Machine-learning estimates, not calculations

Task: estimate the surrogate HSE06 result for sodium on the boron site next to rhenium on the boron site (Na_B–Re_B) in cubic BN (remark: shallow levels aren't counted).
Answer: transition level above valence band (-1/-2) 5.07 eV

Task: estimate the ML-estimated HSE06 result for interstitial H next to interstitial Na in α-quartz SiO2 in P3221 (remark: shallow levels aren't counted).
Answer: transition level above valence band (+2/0) 3.68 eV

Q: What does estimated HSE06 give for barium on the yttrium site next to nitrogen in an interstitial position (Ba_Y–N_i) in cubic O3Y2 in Ia-3 (remark: shallow levels aren't counted)?
A: The transition level above valence band (-3/-4) is 4.69 eV.

Q: What does ML-estimated HSE06 give for nitrogen on the oxygen site next to an oxygen monovacancy (N_O–V_O) in baddeleyite-type HfO2 (remark: shallow levels aren't counted)?
A: The transition level above valence band (-1/-2) is 5.57 eV.

Q: What does ML-HSE06 give for carbon on the lanthanum site next to carbon on the oxygen site (C_La–C_O) in hexagonal La2O3 in P-3m1 (remark: shallow levels aren't counted)?
A: The transition level above valence band (+3/+1) is 3.17 eV.

Task: estimate the ML-HSE06 result for Mo on Al's site next to Zr on Al's site in alpha-Al2O3 in R-3c (remark: shallow levels aren't counted).
Answer: transition level above valence band (0/-1) 6.12 eV

Task: estimate the estimated HSE06 result for silver on the germanium site next to iron in an interstitial position (Ag_Ge–Fe_i) in rutile GeO2 in P4_2/mnm (remark: shallow levels aren't counted).
Answer: transition level above valence band (-1/-2) 3.41 eV

Q: What does ML-HSE06 give for arsenic on the gallium site next to tungsten on the gallium site (As_Ga–W_Ga) in hexagonal GaN (remark: shallow levels aren't counted)?
A: The transition level above valence band (+5/+4) is 0.44 eV.

Task: estimate the ML-HSE06 result for Pt on Si's site next to interstitial N in diamond cubic Si in Fd-3m (remark: shallow levels aren't counted).
Answer: transition level above valence band (+1/0) 0.34 eV

Q: What does ML-predicted HSE06 give for cadmium on the silicon site next to a carbon interstitial (Cd_Si–C_i) in 4H-CSi (remark: shallow levels aren't counted)?
A: The transition level above valence band (+1/0) is 0.71 eV.

Task: estimate the ML-estimated HSE06 result for zirconium on the gallium site next to nitrogen in an interstitial position (Zr_Ga–N_i) in β-Ga2O3 in C2/m (remark: shallow levels aren't counted).
Answer: transition level above valence band (+1/0) 2.03 eV

Task: estimate the ML-estimated HSE06 result for interstitial Cl next to interstitial H in ZnTe in F-43m (remark: shallow levels aren't counted).
Answer: transition level above valence band (0/-2) 1.63 eV

Q: What does ML-estimated HSE06 give for magnesium on the titanium site next to chlorine in an interstitial position (Mg_Ti–Cl_i) in anatase O2Ti (remark: shallow levels aren't counted)?
A: The transition level above valence band (+1/-1) is 1.17 eV.

Task: estimate the estimated HSE06 result for iron on the titanium site next to a titanium monovacancy (Fe_Ti–V_Ti) in tetragonal O3SrTi in I4/mcm (remark: shallow levels aren't counted).
Answer: transition level above valence band (-5/-6) 3.3 eV

Task: estimate the ML-estimated HSE06 result for sodium in an interstitial position next to sodium in an interstitial position (Na_i–Na_i) in diamond-cubic Ge (remark: shallow levels aren't counted).
Answer: transition level above valence band (+2/0) 0.64 eV

Task: estimate the estimated HSE06 result for silver on the aluminum site next to vanadium in an interstitial position in 2H-AlN (remark: shallow levels aren't counted).
Answer: transition level above valence band (+1/0) 2.29 eV

Q: What does ML-estimated HSE06 give for C on Mo's site next to Zn on Mo's site in 2H-MoS2 in P63/mmc (remark: shallow levels aren't counted)?
A: The transition level above valence band (-2/-3) is 1.15 eV.

Task: estimate the ML-HSE06 result for Ca on Zr's site next to Mo on Zr's site in monoclinic ZrO2 in P21/c (remark: shallow levels aren't counted).
Answer: transition level above valence band (-1/-2) 3.7 eV

Q: What does estimated HSE06 give for a substitutional aluminum impurity next to a substitutional barium impurity (Al_C–Ba_C) in C in Fd-3m (remark: shallow levels aren't counted)?
A: The transition level above valence band (+2/+1) is 0.25 eV.

Q: What does ML-HSE06 give for lanthanum on the scandium site next to nitrogen on the oxygen site (La_Sc–N_O) in cubic O3Sc2 in Ia-3 (remark: shallow levels aren't counted)?
A: The transition level above valence band (+1/0) is 2.04 eV.

Task: estimate the ML-estimated HSE06 result for potassium on the zirconium site next to lithium on the hafnium site (K_Zr–Li_Hf) in ordered Hf0.5Zr0.5O2 in Pc (an ordered alloy) (remark: shallow levels aren't counted).
Answer: transition level above valence band (-4/-6) 2.65 eV

Q: What does estimated HSE06 give for arsenic on the gallium site next to chlorine in an interstitial position (As_Ga–Cl_i) in zinc blende AsGa (remark: shallow levels aren't counted)?
A: The transition level above valence band (+1/0) is 0.9 eV.

Q: What does estimated HSE06 give for manganese on the zinc site next to a sulfur monovacancy (Mn_Zn–V_S) in zinc blende SZn in F-43m (remark: shallow levels aren't counted)?
A: The transition level above valence band (0/-1) is 2.45 eV.

Q: What does ML-HSE06 give for Hf on La's site next to Li on Al's site in rhombohedral LaAlO3 in R-3c (remark: shallow levels aren't counted)?
A: The transition level above valence band (0/-1) is 0.84 eV.